| formula | space group | method | energy by which the lowest direct gap exceeds the band gap with the DD-r2SCANH functional [eV] |
|---|---|---|---|
| aluminum bismuth antimonide (Al<sub>2</sub>BiSb) | I-42d | ML-DD-r²SCANH with spin-orbit coupling | 0.002 |